ML estimates (not simulated directly)

[ML-r2SCAN+rVV10] hexagonal dilithium diselenide (Li₂Se₂) [P6₃/mmc], Li–Se exchange defect, charge: 0: defect formation energy E_form of a closely spaced antisite pair = 2.51 eV
[ML-r2SCAN meta-GGA] ScV5C6 [C2/m], Sc and V on each other's sites, charge: 0: defect formation energy E_form of a closely spaced antisite pair = 0.29 eV